Rough figures, taken from calculations and perturbed at random.

The predicted conduction offset (film less substrate) for F-43m CdSe(110) on I-42d CdSnP2(101), using approximate r2SCAN+rVV10 with HSE06 band edges, is about -0.60 eV.
For the conduction offset (film less substrate) for Si3Ge(110) (P-4m2) [diamond structure (100)] on top of NaH(100) (Fm-3m), the approximate r2SCAN+rVV10 with HSE06 band edges value is -1.2 eV.
The approximate r2SCAN+rVV10 with HSE06 band edges number for the conduction offset (film less substrate) of BaSe(100) (Fm-3m) on top of GdNbO4(110) (C2/c) (remark: 4f levels left out) is about -0.29 eV.
Note on YF3(010) (Pnma) on top of C(110) (Fd-3m): conduction offset (film less substrate) with approximate r2SCAN+rVV10 with HSE06 band edges is 1.41 eV.
Within the approximate r2SCAN+rVV10 with HSE06 band edges approximation, the conduction offset (film less substrate) for P63mc GaN(10-10) on P-3m1 MgO2H2(0001) takes the value -0.18 eV.
The approximate r2SCAN+rVV10 with HSE06 band edges result for the conduction offset (film less substrate) of Cmc21 Si2N2O(010) on R-3m YOF(0001) is about 1.8 eV.
For a system consisting of P42/mnm GeO2(110) on R-3m RbLaO2(0001), the approximate r2SCAN+rVV10 with HSE06 band edges conduction offset (film less substrate) is -4.39 eV.
In this work, the conduction offset (film less substrate) for WS2(0001) (P6_3/mmc) on top of Cu3TaS4(110) (P-43m) at the approximate r2SCAN+rVV10 with HSE06 band edges level is -1.6 eV.
For the conduction offset (film less substrate) of Sc2Si2O7(010) (C2/m) on top of SnS(100) (Pnma), approximate r2SCAN+rVV10 with HSE06 band edges yields 2.48 eV.
